A fitted model's guesses (not simulated directly).

| formula | space group | system | functional | frequency at 90% cumulative lattice thermal conductivity [cm-1] |
|---|---|---|---|---|
| AlSO4F | C2/c, monoclinic | at 300 K | ML-r2SCAN | 353 |